Estimates for ideal, clean interfaces

| Formula | Theory | Remark | Work of separation [J/m2] |
|---|---|---|---|
| Ni(001) in contact with LaPO₄(001) (monazite type) | ML-predicted r2SCAN+rVV10 | this method failed a lab check: a work of adhesion's change between two substrates | 1.1 |
| Fm-3m ScSb(100) on P31c Ge3N4(10-10) | ML-predicted r2SCAN+rVV10 | this method failed a lab check: work of separation | 2.1 |
| LaSb₅O₁₂(10-14) grown on BaMgF₄(010) | ML-predicted r2SCAN+rVV10 | - | 0.4 |
| SnO₂(100) grown on KBr(100) | ML-predicted r2SCAN+rVV10 | - | 0.4 |
| Ca(111) in contact with MoO₃(100) (molybdite type) | ML-predicted r2SCAN+rVV10 | this method failed a lab check: a work of adhesion's change between two substrates | 4.1 |
| RuAl(100) grown on Nb₂Se₃(10-1) | ML-predicted r2SCAN+rVV10 | - | 2.5 |
| Ni(001) in contact with B-terminated Ta₂B(001) (CuAl2 type) | ML-predicted r2SCAN+rVV10 | this method has passed no lab check, and failed one on pairs that react | 4.9 |
| P42/mnm Ti2N(210) on Pnma CuSbS2(001) | ML-predicted r2SCAN+rVV10 | this method failed a lab check: work of separation | 3.5 |